Predictions of a model fitted to DFT for materials that may not exist (not first-principles results):

Within ML-r2SCAN+rVV10 with HSE06 band edges, Ccce AuSn4(010) on Fm-3m CaO(100) (remark: this method failed a lab check) is found to have an n-type Schottky barrier height of 2.54 eV.

Within ML-r²SCAN, Ni2FeGa (Cm) is found to have a plasma energy of 5.43 eV.